GaC3SbH8Cl2 (P-1) by ML-r2SCAN meta-GGA -> r2SCAN gap without the coupling 3.76 eV
gallium oxide (0001) [R3̄c] on top of RuAl₂(111) [Fddd] by ML-r2SCAN+rVV10 with HSE06 band edges -> conduction offset (film less substrate) -0.31 eV
Ag4GeSi10 (R3m) by ML-r2SCAN meta-GGA -> absorption of a small sphere in water (700 to 1350 nm) 3.60 μm²/μm³
tetragonal LaTc₂SnGe (P4/nmm, no. 129) by ML-r2SCAN meta-GGA -> mean interband ε2 from 800 to 2500 nm 29.1
rhombohedral Y₂Mg₁₀Nb₅Pd₁₄W₄ (R3m, no. 160) by ML-r2SCAN meta-GGA -> permittivity at 633 nm (ε2) 22.3
cubic Li₂AgIn (F4̄3m, no. 216) by ML-r2SCAN meta-GGA (remark: probably metallic, and in good metals electrons carry most of the heat) -> minimum lattice thermal conductivity 0.629 W/(m K)
Sr5Cu2Zn5 (C2/m) by ML-r2SCAN meta-GGA -> sunlight absorbed by an opaque piece 29.8 %
rhombohedral ScMgAu₄Pd₂ (R3̄m, no. 166) by ML-r2SCAN meta-GGA -> resistivity times mean free path 11.9 ×10⁻¹⁶ Ω m²
monoclinic Ca₃Ru₂Si₄O₁₄ (C2/c, no. 15) by ML-r2SCAN+U shifted to the HSE06 gap -> onset of direct absorption at 1 per μm 2.41 eV
LaAuSe2 (Pbcm) by ML-r2SCAN+rVV10 -> Debye temperature 198 K
Al(111) on Mo2C(111) (ζ-Fe2N structure) by ML-r2SCAN+rVV10 (remark: this method failed a lab check) -> work of adhesion (at most twice the metal's surface energy) 2.05 J/m²
Sr2AlSbO6 (P21) by ML-HSE06 hybrid DFT -> electronic polarisability 12.8 Å³ per formula unit